Estimates for ideal, clean interfaces

| crystal | functional | remark | work of separation [J m-2] |
|---|---|---|---|
| V3Ge(100) on Zr2Si(001) | ML-estimated r2SCAN+rVV10 | - | 4.2 |
| ErMg(100) on TiTc(111) | ML-estimated r2SCAN+rVV10 | - | 3.6 |
| Cd(0001) on YPt2(110) | ML-estimated r2SCAN+rVV10 | - | 2.3 |
| RbHgF3(110) on KNdTe2(10-14) | ML-estimated r2SCAN+rVV10 | - | 1.1 |
| YSb(100) on Ca4Bi2O(001) | ML-estimated r2SCAN+rVV10 | this method failed a lab check: work of separation | 0.5 |
| Fm-3m InTe(111) on P6/mmm LaCu2(10-10) | ML-estimated r2SCAN+rVV10 | - | 2.1 |
| YCo5(0001) on Cu2O(110) | ML-estimated r2SCAN+rVV10 | this method failed a lab check: work of separation | 2.4 |
| Nd(0001) on TbMg(111) | ML-estimated r2SCAN+rVV10 | - | 1.5 |